Ge3Bi2B3Se12 (No. 2) by ML-r2SCAN+rVV10 shifted to the HSE06 gap → refractive index nc at 589 nm 3.43
Y8InSn4 (No. 87) by ML-r2SCAN+rVV10 → electrical resistivity times electron MFP 47.8 ×10⁻¹⁶ Ω m²
LaIr2GaSn (No. 129) by ML-DFT (r2SCAN) → DOS at the Fermi level 0.672 per eV per atom
Ra6SeS5 (No. 12), F substitutional on S (F(S)), under the most favorable growth conditions for the defect by ML-r2SCAN+rVV10 with HSE06 band edges (remark: further charges may be stable) → defect formation energy of the 0 charge state for EF at the valence band edge 1.00 eV
Mg3Zr3Sn2Pt9Rh3 (No. 216) by ML-DFT (r2SCAN) → Im ε_inter at ħω = 0.75 eV 49.3
InV3O9 (No. 12) by ML-r2SCAN shifted to the HSE06 gap → absorption threshold for vertical transitions at α = 1 μm⁻¹ 4.17 eV
Ni6Mo7Pd (No. 191) by ML-DFT (r2SCAN) → ε1 at 633 nm -6.6
Cs6K5Na2InSn10 (No. 2) by ML-r2SCAN shifted to the HSE06 gap → absorption threshold for vertical transitions at α = 1 μm⁻¹ 1.13 eV
Sr2Ni2Pt (No. 71) by ML-DFT (r2SCAN) → optical dielectric constant (imaginary part, 633 nm) 14.9
CoScF6 (No. 2), for T = 300 K by ML-r2SCAN+U → lattice heat diffusivity 1.54 mm²/s
SnYAg3 (Cmcm) by ML-DFT (r2SCAN) → stiffness matrix element C13 61 GPa
SrCdSi2N4 (No. 82), for T = 300 K by ML-r2SCAN+rVV10 → LTC along the c-axis 6.6 W/m·K
Ca4ZnIn (No. 12) by ML-DFT (r2SCAN) → Poisson's ratio (μ) 0.226
TlSn2Br5 (No. 140) by ML-r2SCAN+rVV10 shifted to the HSE06 gap → predicted E_onset − Eg 0.244 eV
K2LaYS4 (No. 10) by ML-r2SCAN+rVV10 and r2SCAN → electron polaron binding energy Ep 82 meV
TlSn2S4 (No. 65) by ML-r2SCAN+rVV10 → plasmonic figure of merit −ε′/ε″ at 633 nm 0.01
MnSnPbSe5 (No. 55) by ML-r2SCAN+U → energy gain of the FM state over the most stable alternative spin configuration -5 meV per magnetic atom
Cu3Ni(OH)6Pa2 (No. 2) by ML-r2SCAN+U → vibrational free energy F_vib at T = 200 K 112.0 meV per atom
Ba2Bi2O2Te3 (No. 12) by ML-r2SCAN+rVV10 → volume 29.7 Å³ per atom
AlP/Al0.9375Ga0.0625As0.75P0.25 heterostructure, pseudomorphic on InP(110) by ML-HSE06 + spin-orbit coupling → predicted band gap of AlP 1.53 eV
GaAl2As3 (Cc) by ML-DFT (r2SCAN) → largest longitudinal open-circuit electric field per unit uniaxial stress 11 mV m/N
TiRh2Ir (P4/mmm) by ML-DFT (r2SCAN) → minimum unscreened ħω_p over polarizations 5.92 eV
Ti4Nb5Sn3N2 (No. 13) by ML-DFT (r2SCAN) → ratio of absorption cross-section to particle volume for a small sphere suspended in water at wavelengths of 700 to 1350 nm 4.73 μm²/μm³
Sr7LuPd8 (No. 221) by ML-DFT (r2SCAN) → net magnetization 0.000 Bohr magnetons per atom
SbVC2 (No. 62) by ML-DFT (r2SCAN) → predicted SOC-corrected band gap 0.01 eV
Sn4AsTeS2 (Cmme) by ML-r2SCAN+rVV10 → stiffness matrix element C11 96 GPa
SrPbGaTaO6 (No. 146), Zn substitutional on Ga (Zn(Ga)) by ML-r2SCAN, against HSE06's band edges → deepest defect transition level, from the nearer of the VBM and CBM 0.71 eV
Ca6CoN5 (No. 55) by ML-hybrid DFT (HSE06) → electronic part of the polarisability (αel) 28.2 Å³ per formula unit
KTe2H26Se2N26 (No. 14) by ML-r2SCAN + spin-orbit coupling → spin splitting of the conduction band 0.0 meV
In3MgS (No. 221) by ML-DFT (r2SCAN) → ratio of absorption cross-section to particle volume for a small sphere suspended in water at wavelengths of 400 to 700 nm 15.2 μm²/μm³
Mo3Mg3N (No. 227) by ML-DFT (r2SCAN) → electrical resistivity times electron MFP 24.4 ×10⁻¹⁶ Ω m²
Ca3(SO4)(MoO3)2 (No. 148), for T = 300 K by ML-DFT (r2SCAN) → median MFP of heat-carrying phonons 15.5 nm